Task: estimate the ML-r2SCAN+rVV10 result for a Cu3Au (111) contact to single-layer WSe2.
Answer: unrelaxed work of separation 0.69 J/m²

Q: What does ML-HSE06, on the structure from r2SCAN+rVV10 give for Al2CsNaS2Te2 (C2/m)?
A: The electronic permittivity is 4.18.

Task: estimate the ML model of the study of adsorption in HSE06 (starting from r2SCAN's structures) result for the (110) GaLi2Sc surface (Fm-3m).
Answer: adsorption energy of F by HSE06 -2.88 eV

Task: estimate the ML-r2SCAN+rVV10 with HSE06 band edges result for a H interstitial (H_i) in Ba3S3SeSn (R3m) (in the growth that favours it most) (remark: further charges may be stable).
Answer: formation energy with Fermi level in mid gap 1.28 eV

Q: What does ML-r2SCAN+rVV10 give for the (210) CeSe4Ta surface (P2/m)?
A: The work function is 4.89 eV.

Task: estimate the ML-r2SCAN meta-GGA result for Cd6Hf5NbO24Pb3 (P21/c).
Answer: energy of formation -2.33 eV/atom

Task: estimate the ML-r2SCAN+rVV10 result for Ba8BrSb5 (I-4).
Answer: estimated band gap 1.18 eV

Q: What does ML-r2SCAN with HSE06 band edges give for Al on Zn's site in ZnIn2SnP4 (I-42m) (in the growth that favours it most) (remark: further charges may be stable)?
A: The formation energy with Fermi level in mid gap is 0.00 eV.

Q: What does ML-r2SCAN+rVV10 give for Cl2NbSSe (P-1)?
A: The hole mass is 2.89 m_e.

Q: What does ML-r2SCAN+rVV10 give for Tl(0001) on LiYF4(101) (scheelite structure) (remark: this method failed a lab check)?
A: The work of separation is 0.28 J/m².

Task: estimate the ML-r2SCAN meta-GGA result for Zn3Mo in contact with amorphous HfSiO4 (remark: a learned potential made the glass).
Answer: unrelaxed work of separation 0.58 J/m²

Task: estimate the ML-r2SCAN meta-GGA result for Cu3O4Sr (Cmmm).
Answer: static permittivity 10.9